Estimates, from a fitted model

compound | ML-estimated thermal conductivity [W/(m K)]
Rb₃Bi₂I₆Cl₃ = 0.236
Se₅Ga₂Mg₆ = 2.52
CeOSbSe0.4S1.6 = 0.74
gadolinium rhodium antimonide GdRhSb = 6.1
ICl₅ = 0.73
Yb6SO12 = 3.41
tetragonal lithium lanthanum erbium fluoride LiLa₀.₉Er₀.₁F₄ (I4₁/a) = 3.79
La₂S₂(RuN₂) = 2.95
cubic Zn₃Al₂Si₃O₁₂ (Ia3̄d) = 3.88
monoclinic Ba₂Cu(AsO₄)₂ (C2/m) = 2.67
CdSe₀.₉S₀.₁ = 3.92
orthorhombic silver gallium lithium sulfide Ag₀.₂₁GaLi₀.₇₉S₂ (Pna2₁) = 2.37
gallium cobalt phosphide GaCoP₂ = 20.7
potassium lanthanum bromide K₃LaBr₆ = 0.71
WS₀.₈Se₁.₂ = 37.7
AgP = 1.42
NdPSi = 8.7
cubic potassium lithium bismuth chloride K₂LiBiCl₆ (Fm3̄m) = 0.500
cubic Cu₃NbS₃.₄₂Se₀.₅₈ (P4̄3m) = 2.94
cubic cobalt sulfide CoS₃ (Im3̄) = 9.1
cubic Ca₂.₉₂Mn₀.₀₈Al₂Ge₃O₁₂H₀.₂₈ (Ia3̄d) = 5.3
sodium lithium molybdenum sulfide NaLiMo₃S₇ = 3.08
TiSIr = 6.5
holmium nickel oxide Ho₁.₉₉Ni₀.₀₁O₃ = 8.5